These calculated values have been blurred a little, so none is exact.

The n-type Schottky barrier obtained with approximate r2SCAN with HSE06 band edges for Ag on a 3C-SiC(001) substrate (remark: this method failed its lab check) is about 0.6 eV.
What does approximate HSE06 give for the metastable (0/−) charge transition level above the VBM of a complex of substitutional Hf on the Si site and substitutional F on the O site in alpha-quartz SiO2? about 4.90 eV.
In this work, the barrier to migration along the (1 0 0) plane for Ga-vacancy-assisted migration of Ga-site Si in β-Ga2O3 (C2/m, q=-2) (remark: r2SCAN's barrier changed by +0.40 eV from the smaller supercell to the larger, so it may not be converged in the cell's size) at the approximate HSE06 level is about 3.22 eV.
Entry for La migration by the interstitial mechanism in Si (Fd-3m, diamond-cubic, charge +3) (remark: At the highest saddle the closed shell isn't the lowest electronic state; If the spin changes on the way, to 2 unpaired electrons, the barrier in r2SCAN could be as low as 0.94 eV; If the spin changes on the way, to 2 unpaired electrons, the barrier in HSE06 could be as low as 1.17 eV): approximate r2SCAN 3D migration barrier = 0.38 eV.
Within the approximate r2SCAN (VASP, relaxed) approximation, the bulk-to-site segregation energy for a substitutional sulfur impurity at the amorphous-Ti0.50Si0.50-on-Si contact (sample 6, atomic plane 2, Si site 4, first shell of 2 Ti and 4 Si) takes the value about -1.26 eV.
Going by approximate r2SCAN, the Q (diffusion) for Mg migration by the vacancy mechanism in Mo (Im-3m, bcc, on Mo's site, paired with a vacancy of Mo) should be about 4.32 eV.
Here the E_v(InAs0.0625P0.9375) - E_v(InAs0.1875P0.8125) for InAs0.0625P0.9375/InAs0.1875P0.8125 on InP(001) is given by approximate HSE06 with spin–orbit coupling as -0.16 eV.
As for In0.5625Al0.4375As/In0.375Al0.625As0.8125Sb0.1875 on InP(001), the E_c(In0.375Al0.625As0.8125Sb0.1875) - E_c(In0.5625Al0.4375As) with approximate HSE06 with spin–orbit coupling comes out at about 0.1 eV.
For the E_c(Al0.4375Ga0.5625As) - E_c(In0.6875Al0.3125P) for the InAlP (In content 68.75%)/AlGaAs (Al content 43.75%) heterojunction grown on GaP0.5625Sb0.4375(001), the approximate HSE06 with spin–orbit coupling value is 0.0 eV.
Property: p-type Schottky barrier; system: largely disordered Zr3Cd on amorphous ZrO2 with 7 O/nm² between them (remark: a learned potential made the glass; doubtful); approximate r2SCAN with HSE06 band edges value: about 4.26 eV.
Property: n-type Schottky barrier; system: 4H SiC(0001)A covered by PaN(111) (remark: this method failed a lab check: a barrier's change between two metals on one substrate); approximate r2SCAN+rVV10 with HSE06 band edges value: 1.40 eV.
